Estimated by a model fitted to DFT

Cr (110)/BaO-terminated BaTiO₃ (001) (cubic perovskite type) | ML-r²SCAN+rVV10 (remark: this method failed a lab check: a work of adhesion's change between two substrates) | work of separation 0.9 J/m²
tetragonal Ta₅Si₃ (110)/CsCl-type TmTl (100) | ML-r²SCAN+rVV10 | work of separation 3.2 J/m²
hexagonal Re (0001)/tetragonal WSi₂ (001) | ML-r²SCAN+rVV10 | work of separation 4.5 J/m²
palmierite-type Ba₃P₂O₈ (0001)/orthorhombic BeSiN₂ (100) | ML-r²SCAN+rVV10 | work of separation 1.5 J/m²
palmierite-type Ba₃V₂O₈ (0001)/hexagonal MoSe₂ (0001) | ML-r²SCAN+rVV10 | work of separation 0.3 J/m²